Estimates, from a fitted model

# ML-estimated atomic volume Ω [Å³]; ML-estimated heat of formation [eV/atom]; ML-estimated Young's modulus [GPa]
SnC2Br4N4, 24.6, 0.11, 15
La4Si2H6S6O19, 12.83, -2.20, 74
SrBaF4, 17.98, -4.20, 72
TbRu3O5Ta9H2, 13.17, -1.28, 240
TbAl9Mn4Si6, 14.73, -0.34, 210
CrAs0.18Sb0.82, 18.85, -0.10, 140
FeNi2 (space group P6/mmm), 11.29, -0.08, 210
CrBiOS, 17.56, -1.11, 80
Sm2Mg0.12Li2.88, 26.4, -0.04, 27
As2C12O7S2, 17.03, -0.18, 13
K6AlTe4Cl, 36.6, -1.34, 21
Mo4.97P0.03Si3, 14.15, -0.40, 330
BH4Cs6O2F3 (space group P-1), 23.0, -1.73, 18
Mg2H11C6Cl5S2O3, 14.23, -0.70, 16
Tm7O12, 14.18, -3.88, 190
Hg2PHO4, 14.19, -1.45, 43
BiTiO4Br, 15.97, -1.95, 75
Ho4InSi4Ni2, 18.80, -0.82, 150
SrNdTm2AgO6, 14.51, -3.21, 150
Na0.88Ti3FeO8, 11.19, -2.86, 170
AlSbF9C3Cl3, 18.04, -1.81, 14
Ir0.85Fe0.15Ge, 15.14, -0.31, 190
KYZnTe3 (space group Cmcm), 32.8, -1.23, 35
BaLiInSe3, 27.7, -1.47, 49
AsH7C3SN2O4 (space group P21/c), 10.47, -0.49, 21
CsZnP3O9, 15.75, -2.43, 58
Sr11Mg6Sb12, 33.0, -1.02, 55
Cs2Al3CuSe6, 29.6, -1.24, 31
MgH8TeO8, 8.69, -1.32, 61
KDy2CuSe4 (space group Cmcm), 25.3, -1.70, 66
GdSbO4, 13.14, -2.66, 160
AgNb2AsS10, 22.1, -0.55, 39